Neural-network predictions for materials that may not exist (not first-principles results)

At the ML-r²SCAN+rVV10 with HSE06 band edges level, a Ru2Si (010)/Cs2ZrCl6 (110) stack (remark: this method failed a lab check) shows an n-type Schottky barrier height of 0.87 eV.

According to ML-r²SCAN with HSE06 band edges, the NbNi3/SiGe (001) interface (remark: this method failed a lab check) has an n-type Schottky barrier height of 0.65 eV.

According to ML-r²SCAN+rVV10, LiCeBr5 in C2/c has an effective mass of holes of 3.18 m_0.

At the ML-r²SCAN with HSE06 band edges level, the TaCr2/Ge (001) interface (remark: this method failed a lab check) shows an n-type Schottky barrier height of 0.54 eV.

According to ML-DD-RSH-CAM, antimony on the selenium site in CuInSiSe4 in #82 (remark: further charges may be stable) has a (−1/0) level relative to the valence band maximum of 1.68 eV.

According to ML-r2SCAN, IrCu3 in #38 has a resistivity ρ at 300 K of 11.5 μΩ-cm.

At the ML-r²SCAN+rVV10 level, bilayer TiGeTe (remark: this method failed a lab check) shows a work of adhesion (Wad) of 0.462 J/m².

At the ML-r²SCAN+rVV10 level, HfI3 in P63/mcm shows a bulk modulus K of 17.9 GPa.

At the ML-r²SCAN+rVV10 level, NbP (001) deposited on MgTa2O6 (101) (remark: this method failed a lab check) shows an ideal work of separation (W_sep) of 2.09 J/m².

According to ML-r²SCAN+rVV10, Ta(110) on InTaO4(−111) (wolframite structure) (remark: this method failed a lab check) has a separation work of 2.73 J/m².

According to ML-r2SCAN, the (110) facet of Er3Sb5O12 in #217 (from the bulk band edges) (remark: 4f levels left out) has an IP of 5.78 eV.

At the ML-r²SCAN+rVV10 level, Rh (001) deposited on LiGaO2 (010) (remark: this method failed a lab check) shows a separation work of 1.79 J/m².

According to an ML model of the study of a defect (r²SCAN, against HSE06's band edges, with one trapped carrier's self-interaction removed), C on P's site in KYP4O12 in C2/c (remark: further charges may be stable) has an E_form (mid-gap Fermi level, growth conditions favoring the defect) of 1.67 eV.

At the ML-r²SCAN with HSE06 band edges level, Cl on O's site in Mg2SiO4 in Imma (in the growth that favours it most) (remark: further charges may be stable) shows a formation energy with the Fermi level at midgap of 2.64 eV.

At the ML-HSE06 level, amorphous Si0.81Ti0.15Mg0.04O1.08N0.58 (remark: a learned potential made the glass) shows an estimated energy gap including band tails of 3.07 eV.

At the ML-r²SCAN+rVV10 level, NaCl (110) deposited on PbSe (110) (remark: this method failed a lab check) shows an ideal work of separation (W_sep) of 0.44 J/m².

At the ML-r2SCAN level, amorphous Ge14As32Sb27Te27 (at.%) (remark: a learned potential made the glass) shows a total dielectric constant (electronic + ionic) of 30.9.

At the ML-r²SCAN+rVV10 level, Ga4Sb2AsP in I41/amd shows a direction-averaged coefficient of linear thermal expansion (CLTE) at 300 K of 6.8 ×10⁻⁶ K⁻¹.

At the ML-r²SCAN+rVV10 level, C7H7BF3KO in #29 shows a shear modulus μ of 5.3 GPa.

At the ML-r²SCAN+U level, K4MnMo3O12 in #2 (remark: without LO-TO splitting) shows a highest optical phonon frequency at Γ of 945 1/cm.

According to ML-r²SCAN+rVV10, amorphous (ZnO)0.731(In2O3)0.168(SiO2)0.072(Ga2O3)0.03 (remark: a learned potential made the glass) has an elastic modulus (E) of 96 GPa.

According to an ML model of a dielectric-dependent hybrid + SOC, the β-Al0.5In0.25Ga1.25O3/β-Al0.75In0.25GaO3 heterojunction on a (010) β-Al0.25Ga1.75O3 substrate (remark: this method failed a lab check) has a valence-band edge of β-Al0.5In0.25Ga1.25O3 above that of β-Al0.75In0.25GaO3 of 0.08 eV.

According to ML-r²SCAN+rVV10, Ni(111) on Re-ended ReB2(0001) (rhenium diboride structure) (remark: this method failed a lab check) has a separation work of 5.14 J/m².

According to ML-r²SCAN+rVV10, amorphous Y36Si33Zr19B12 oxide (remark: a learned potential made the glass) has a mass density ρm of 4.08 g/cm^3.

According to ML-HSE06 + SOC, the InGaP (18.75% In)/ZnCdSe (75% Zn) heterojunction on a (110) InP substrate (remark: this method failed a lab check) has a valence-band edge of In0.1875Ga0.8125P above that of Zn0.75Cd0.25Se of 0.62 eV.

At the ML-r2SCAN level, the (111) facet of Zr3Nb3CN5 in #99 shows a surface energy per unit area of 1.84 J/m².

At the ML-RPBE level, the (110) facet of W3Pt in #86 shows a RPBE-calculated nitrogen adsorption energy ΔE_N* of -1.30 eV.

According to ML-r2SCAN, C15b NdMgNi4 has a shear modulus μ of 54 GPa.

According to ML-r2SCAN, crystalline V3Ru on amorphous Al2O3 with 4.5 O/nm² between them (remark: a learned potential made the glass) has a work per unit area to separate the interface without relaxation of 2.35 J/m².

According to ML-HSE06 without spin-orbit coupling, over all directions, Gd2AsO5 in #2 (carriers: electrons) has a me* of 3.0 m_0.

According to ML-r2SCAN, a neutral missing magnesium atom in BaSrMg2In6GeRh in #51 (Mg-rich) has an energy of formation of 1.21 eV.

According to ML-r2SCAN, Y3Ba on an amorphous ZrO2 substrate (remark: a learned potential made the glass) has a work per unit area to separate the interface without relaxation of 3.93 J/m².